Within ML-r2SCAN with HSE06 band edges, interstitial N in In3GaAs4 (P-43m) (in the growth that favours it most) (remark: further charges may be stable) is found to have a defect formation energy at mid-gap of 3.62 eV.
La5Li8 (No. 43) was studied in ML-HSE, where its ΔE_f equals 0.02 eV per atom.
Fr3H30C14N7O7 (No. 2) was studied in ML-r2SCAN+rVV10, where its hole effective mass equals 13.1 m_0.
Within ML-r2SCAN+rVV10, K4Y4Np2Te9Se3 (No. 2) (remark: without LO-TO splitting) is found to have a highest Γ-point phonon frequency of 195 cm^-1.
Pd (111) in contact with KBr (110) was studied in ML-r2SCAN+rVV10 (remark: this method failed a lab check), where its interface separation energy equals 0.66 J m⁻².
Within ML-r2SCAN+rVV10, non-crystalline Zn-Al-Sn-O (cation ratio Zn:Al:Sn = 34:33:33) (remark: a learned potential made the glass) is found to have a formation energy E_f of -2.18 eV per atom.
non-crystalline hafnium-antimony-sulfur (13 at.% Hf, 59 at.% Sb and 28 at.% S) was studied in ML-r2SCAN with HSE06's shift (remark: a learned potential made the glass; this method failed a lab check), where its predicted band gap energy by the Tauc method equals 0.60 eV.
As2O5 (110) (No. 15) (from the bulk band edges) was studied in ML-HSE, where its IP equals 9.24 eV.
the GaP0.0625As0.9375/AlAs0.8125P0.125Sb0.0625 heterojunction, pseudomorphic on Ge(110) was studied in ML-HSE06 + spin-orbit coupling (remark: this method failed a lab check), where its valence band offset ΔE_v (positive if lower in the second layer) equals 0.44 eV.
Within ML-RPBE, ScPd6Ge (015) (No. 38) is found to have an oxygen adsorption energy calculated with the RPBE functional of 0.02 eV.
non-crystalline Si32.4Mg2.4O61.3N3.9 was studied in ML-r²SCAN (remark: a learned potential made the glass), where its predicted E_g (with band tails) equals 4.32 eV.
Within ML-HSE06 on a learned potential's paths, V_Ta migration in TaAs5 (No. 11) (ion charge: 3, path: the easiest) is found to have an activation energy for migration of 2.70 eV.
La4Y3Ga2Fe9Si11 (No. 194) was studied in ML-GGA-PBEsol, where its rigidity modulus equals 73 GPa.
Within an ML model of a dielectric-dependent hybrid + spin-orbit coupling, the LaScO3/PbGe0.25Ti0.75O3 heterojunction, pseudomorphic on SrHfO3(001) (remark: this method failed a lab check) is found to have a valence band offset ΔE_v (positive if lower in the second layer) of -0.99 eV.
non-crystalline Y-Zr-Al-Sr-O (cation ratio Y:Zr:Al:Sr = 45:28:19:8) was studied in ML-r2SCAN+rVV10 (remark: a learned potential made the glass), where its density equals 4.87 g/cm3.
Within ML-r2SCAN+rVV10, CaBi2S4 (001) (No. 62) is found to have an IP of 5.88 eV.